These calculated values have been blurred a little, so none is exact

approximate r2SCAN predicts that vacancy-mediated Sb diffusion in SiC (space group P63mc) (4H, on Si's site, paired with a vacancy of Si, charge +1, unpaired electrons: 2) has a diffusion barrier (within the (0 0 1) plane) of 5.56 eV.
approximate r2SCAN predicts that interstitial S with charge 0 in wurtzite AlN has a migration enthalpy (in all three dimensions) of 1.44 eV.
approximate r2SCAN predicts that Ge migration by the vacancy mechanism in SnO2 (space group P42/mnm) (rutile, on Sn's site, paired with a vacancy of Sn, charge -4) (remark: r2SCAN's barrier changed by -0.31 eV from the smaller supercell to the larger, so it may not be converged in the cell's size) has a migration enthalpy (in all three dimensions) of 2.66 eV.
approximate r2SCAN meta-GGA gives diffusion of interstitial vanadium in anatase TiO2 (space group #141) (+5 charge state) a migration barrier (in all three dimensions) of 1.69 eV.
approximate r2SCAN gives interstitially diffusing N in the +1 charge state in zinc-blende InP (unpaired electrons: 2) (remark: If the spin changes on the way, to 0 unpaired electrons, the barrier in r2SCAN could be as low as 1.08 eV; If the spin changes on the way, to 0 unpaired electrons, the barrier in HSE06 could be as low as 1.18 eV) a rate-limiting migration barrier (in all three dimensions) of 1.54 eV.
approximate r2SCAN predicts that interstitially diffusing Ta, q = +2 in YOF (space group R-3m) (rhombohedral, unpaired electrons: 1) (remark: In r2SCAN the search met a form with two or more host atoms on other elements' sites, 2.2 eV under the path's top) has a migration energy (within the (0 0 1) plane) of 4.42 eV.
approximate r2SCAN predicts that the interstitial Ti atom, q = +4 in rhombohedral LaAlO3 (remark: In r2SCAN a form with the displaced host atom further from the guest, or the host further rearranged, lies up to 0.3 eV below the lowest compact form) has a rate-limiting migration barrier (in all three dimensions) of 2.19 eV.
approximate HSE06 gives diffusing Mg interstitials [+2] in GeO2 (α-quartz) a diffusion barrier (along [0 0 1]) of 0.25 eV.
approximate r2SCAN gives diffusing Zn interstitials [0] in MgO (space group Fm-3m) (rock-salt) a long-range migration barrier (in all three dimensions) of 1.28 eV.
approximate r2SCAN predicts that the Au_Ni-V_Ni pair in NiSi2 (fluorite-type) (remark: In r2SCAN the search met a form with two or more host atoms on other elements' sites, 3.1 eV under the path's top) has a hopping barrier for long-range diffusion (in all three dimensions) of 3.32 eV.
approximate r2SCAN predicts that Co(i) in charge state +3 in Sc2O3 (bixbyite) (remark: r2SCAN's barrier changed by -0.30 eV from the smaller supercell to the larger, so it may not be converged in the cell's size; At the highest saddle the closed shell isn't the lowest electronic state; If the spin changes on the way, to 2 unpaired electrons, the barrier in r2SCAN in the smaller cell could be as low as 2.16 eV; If the spin changes on the way, to 4 unpaired electrons, the barrier in r2SCAN could be as low as 2.07 eV; If the spin changes on the way, to 4 unpaired electrons, the barrier in HSE06 could be as low as 1.94 eV) has a diffusion barrier (in all three dimensions) of 2.85 eV.
approximate HSE06 predicts that interstitial Sb atoms [+3] in YF3 (space group Pnma) (orthorhombic) has a diffusion barrier (along [0 1 0]) of 1.35 eV.
approximate r2SCAN predicts that the Pt_Rh–V_Rh complex in Rh (fcc) has a migration barrier (in all three dimensions) of 1.62 eV.
approximate DFT (r2SCAN) gives migration of the vanadium interstitial in fluorite-type calcium fluoride (space group Fm-3m) (triply positive, unpaired electrons: 2) (remark: r2SCAN's barrier changed by -0.44 eV from the smaller supercell to the larger, so it may not be converged in the cell's size) a barrier to long-range migration in three dimensions of 2.67 eV.
approximate HSE06 gives the interstitial Br atom in the +1 charge state in SiGe (space group F-43m) (ordered zinc-blende) (remark: At the highest saddle the closed shell isn't the lowest electronic state) a long-range migration barrier (in all three dimensions) of 2.66 eV.
approximate r2SCAN gives Be migration by the interstitial mechanism in WS2 (space group P63/mmc) (bulk 2H, charge +2) a kinetic barrier to long-range diffusion (within the (0 0 1) plane) of 0.87 eV.
approximate r2SCAN predicts that vacancy-mediated Zn diffusion in Ru (space group P63/mmc) (hcp, on Ru's site, paired with a vacancy of Ru) has a migration energy (in all three dimensions) of 2.13 eV.
approximate HSE06 predicts that B interstitial, q = +3 in HfZrO4 (space group Pc) (ordered ferroelectric) has a migration enthalpy (along [1 0 0]) of 1.13 eV.
approximate r2SCAN gives Cu migration by the vacancy mechanism in ZnTe (space group F-43m) (zinc-blende, on Zn's site, paired with a vacancy of Zn, charge -2, unpaired electrons: 1) (remark: At the lowest form or the saddle a carrier is only weakly bound, and spreads over much of the supercell) a migration barrier (in all three dimensions) of 1.08 eV.
approximate HSE06 gives the 0 state of substitutional S on the As sublattice diffusing with a As vacancy in BAs (space group F-43m) (zinc-blende) (remark: In r2SCAN the search met a form with two or more host atoms on other elements' sites, 4.0 eV under the path's top; The program warned of excitonic_instability at the lowest form or on the highest hop, so an electronic state may not be the lowest; At the highest saddle the closed shell isn't the lowest electronic state) a migration enthalpy (in all three dimensions) of 6.43 eV.
approximate r2SCAN predicts that migration of interstitial As in ZnO (space group P63mc) (wurtzite, charge +3) (remark: In r2SCAN a form with the displaced host atom further from the guest, or the host further rearranged, lies up to 0.4 eV below the lowest compact form) has a diffusion barrier (within the (0 0 1) plane) of 1.04 eV.
approximate r2SCAN predicts that Br interstitial, q = +1 in zircon, ZrSiO4 has a migration barrier (along [0 0 1]) of 0.24 eV.
approximate DFT (r2SCAN) predicts that vanadium migration by the interstitial mechanism in SnO (space group P4/nmm) (tetragonal, charge +2, unpaired electrons: 3) has a migration energy for two-dimensional diffusion in the (0 0 1) plane of 1.37 eV.
approximate DFT-HSE06 gives interstitial vanadium diffusion in monoclinic zirconium(IV) oxide (space group P2₁/c) (q=+5) an E_m along [1 0 1] of 2.45 eV.